Calculated results with some random noise added

α-quartz GeO₂, Hᵢ–N_O by approximate HSE06 => pairing energy (positive = bound) for (N_O-Hᵢ)⁺ formed from N_O⁰ + Hᵢ⁺ 0.49 eV
diamond cubic Si, P_Si–B_Si by approximate HSE06 => pairing energy (positive = bound) for EF = Ev + Eg/2 0.37 eV
h-BN, N_B–N_B by approximate HSE06 => pairing energy (positive = bound) for (N_B-N_B)⁺ formed from N_B⁰ + N_B⁺ 0.1 eV
cassiterite (O₂Sn), Ga_Sn–F_O by approximate HSE06 => pairing energy (positive = bound) for (F_O-Ga_Sn)⁺ formed from F_O⁺ + Ga_Sn⁰ 0.38 eV